A fitted model's guesses for known or invented materials:

Cu2ZnGeTe2S2 in Pmn21, at 300 K by ML-r2SCAN meta-GGA -> percentage of the inverse lifetime of heat-carrying phonons due to four-phonon collisions 12.4
CeNiSb in No. 216, T/K = 300 by ML-r²SCAN+rVV10 -> percentage of the inverse lifetime of heat-carrying phonons due to four-phonon collisions 14.8
BaSPoO5F2 in P21/c, at 300 K by ML-r2SCAN meta-GGA -> percentage of the inverse lifetime of heat-carrying phonons due to four-phonon collisions 21.0
Bi3SbSe6 in R3m, at 300 K by ML-r²SCAN+rVV10 -> percentage of the inverse lifetime of heat-carrying phonons due to four-phonon collisions 8.0
K2Zr3Ag4S9 in No. 1, T/K = 300 by ML-r2SCAN meta-GGA -> percentage of the inverse lifetime of heat-carrying phonons due to four-phonon collisions 22.5
FeY2AlO6 in No. 146, T/K = 300 by ML-r²SCAN+U -> percentage of the inverse lifetime of heat-carrying phonons due to four-phonon collisions 5.8
La4Eu6Si2C3N10O10 in No. 146, T/K = 300 by ML-r2SCAN meta-GGA -> percentage of the inverse lifetime of heat-carrying phonons due to four-phonon collisions 14.6
Ti3W(AsO4)6 in P-42m, at 300 K by ML-r2SCAN meta-GGA -> percentage of the inverse lifetime of heat-carrying phonons due to four-phonon collisions 24.7
RbTbS2 in No. 166, T/K = 300 by ML-r²SCAN+rVV10 -> percentage of the inverse lifetime of heat-carrying phonons due to four-phonon collisions 10.1
Sr9CaTi2Te3O23 in No. 11, T/K = 300 by ML-r2SCAN meta-GGA -> percentage of the inverse lifetime of heat-carrying phonons due to four-phonon collisions 16.4
Cs2MgS3 in No. 12, T/K = 300 by ML-r2SCAN meta-GGA -> percentage of the inverse lifetime of heat-carrying phonons due to four-phonon collisions 16.3
PdGeF6 in No. 148, T/K = 300 by ML-r2SCAN meta-GGA -> percentage of the inverse lifetime of heat-carrying phonons due to four-phonon collisions 13.9
YGeTaO6 in No. 102, T/K = 300 by ML-r2SCAN meta-GGA -> percentage of the inverse lifetime of heat-carrying phonons due to four-phonon collisions 4.52
CsGdMgSe3 in No. 63, T/K = 300 by ML-r²SCAN+rVV10 -> percentage of the inverse lifetime of heat-carrying phonons due to four-phonon collisions 15.4
Cr2VS4 in C2/m, at 300 K by ML-r2SCAN meta-GGA -> percentage of the inverse lifetime of heat-carrying phonons due to four-phonon collisions 3.76
Na2ZrS3 in No. 12, T/K = 300 by ML-r2SCAN meta-GGA -> percentage of the inverse lifetime of heat-carrying phonons due to four-phonon collisions 11.0
lead selenite in No. 2, T/K = 300 by ML-r2SCAN meta-GGA -> percentage of the inverse lifetime of heat-carrying phonons due to four-phonon collisions 19.2
RbLi6(AuO3)2F in No. 62, T/K = 300 by ML-r2SCAN meta-GGA -> percentage of the inverse lifetime of heat-carrying phonons due to four-phonon collisions 15.0
LiNbCoGa in No. 216, T/K = 300 by ML-r2SCAN meta-GGA -> percentage of the inverse lifetime of heat-carrying phonons due to four-phonon collisions 5.54
Mg3WO6 in P31, at 300 K by ML-r2SCAN meta-GGA -> percentage of the inverse lifetime of heat-carrying phonons due to four-phonon collisions 5.01
Sr3Ca3Ti2O10 in No. 186, T/K = 300 by ML-r2SCAN meta-GGA -> percentage of the inverse lifetime of heat-carrying phonons due to four-phonon collisions 10.4
HfGa4O8 in C2/m, at 300 K by ML-r²SCAN+U -> percentage of the inverse lifetime of heat-carrying phonons due to four-phonon collisions 5.33
LiAgZn4Al2O8 in No. 14, T/K = 300 by ML-r2SCAN meta-GGA -> percentage of the inverse lifetime of heat-carrying phonons due to four-phonon collisions 16.5
Rb3NaCr4Ni8O24 in No. 1, T/K = 300 by ML-r²SCAN+U -> percentage of the inverse lifetime of heat-carrying phonons due to four-phonon collisions 9.8